Estimates for ideal, clean interfaces

estimated r2SCAN+rVV10 gives a film of titanium trialuminide (112) on ZrGeTe4 (010) (remark: this method failed a lab check: work of separation) an interfacial work of separation of 0.7 J/m2.
estimated r2SCAN+rVV10 gives a film of palladium (110) on tungsten disilicide (001) an interfacial work of separation of 4.7 J/m2.
estimated r2SCAN+rVV10 predicts that a film of cobalt(II) oxide (100) on hafnium silicate (110) has an interfacial work of separation of 1.07 J/m2.
estimated r2SCAN+rVV10 gives a film of Pt2Si3 (0001) on palladium silicide (0001) an interfacial work of separation of 3.1 J/m2.
estimated r2SCAN+rVV10 gives a film of YPt3 (100) on cubic cadmium sulfide (110) (remark: this method failed a lab check: work of separation) an interfacial work of separation of 1.67 J/m2.
estimated r2SCAN+rVV10 predicts that a film of ruthenium dioxide (110) on yttrium dihydride (111) has an interfacial work of separation of 4.27 J/m2.
estimated r2SCAN+rVV10 gives a film of tantalum hemicarbide (0001) on iridium oxide (100) an interfacial work of separation of 5.64 J/m2.
estimated r2SCAN+rVV10 predicts that a film of tantalum monoboride (111) on YGe (010) has an interfacial work of separation of 2.98 J/m2.
estimated r2SCAN+rVV10 gives P63/mcm Y5Ge3(10-10) on Fm-3m LaP(100) (remark: this method failed a lab check: work of separation) an interfacial work of separation of 1.7 J/m2.
estimated r2SCAN+rVV10 gives a film of hafnium ditelluride (0001) on lanthanum hexaboride (111) an interfacial work of separation of 0.54 J/m2.
estimated r2SCAN+rVV10 gives Cmcm NiB(010) on Fm-3m Co2MnGe(100) an interfacial work of separation of 4.68 J/m2.
estimated r2SCAN+rVV10 predicts that a film of Co2MnAl (111) on bismuth phosphate (0001) (remark: this method failed a lab check: work of separation) has an interfacial work of separation of 2.05 J/m2.
estimated r2SCAN+rVV10 predicts that a film of iron (110) on La4O4Se3 (110) (remark: this method failed a lab check: work of separation) has an interfacial work of separation of 1.6 J/m2.
estimated r2SCAN+rVV10 gives a film of V2GaC (10-10) on tantalum hemicarbide (01-11) an interfacial work of separation of 2.6 J/m2.
estimated r2SCAN+rVV10 gives Cmce CoGe2(110) on P42/mnm CoF2(101) (remark: this method failed a lab check: work of separation) an interfacial work of separation of 0.82 J/m2.
estimated r2SCAN+rVV10 gives a film of copper (111) on RbTmO2 (0001) (remark: this method failed a lab check: work of separation) an interfacial work of separation of 0.42 J/m2.